ML estimates:

Compound; Space group; System; Method; IP [eV]
trigonal Hf3ZrPt4S16 (1-10) surface; P-3; -; ML-r2SCAN+rVV10; 6.12
triclinic NiSO4 (011) surface; P-1; -; ML-r2SCAN+U+rVV10; 8.19
triclinic BaCa6Sc2SnP4 (01-1) surface; P-1; -; ML-r2SCAN+rVV10; 2.63
Ac2Th2UO10; R-3m; (0001) surface; ML-DFT (r2SCAN); 5.70
monoclinic Ni2SnTa2O9 (111) surface; C2/c; -; ML-DFT (r2SCAN); 6.46
monoclinic Ba5Cd3Hg2Se10 (10-2) surface; Pm; -; ML-r2SCAN+rVV10; 4.79
tetragonal Li6MoN4 (101) surface; P42/nmc; -; ML-DFT (r2SCAN); 3.91
rhombohedral ZnSn(BO3)2 (01-18) surface; R-3; -; ML-DFT (r2SCAN); 7.30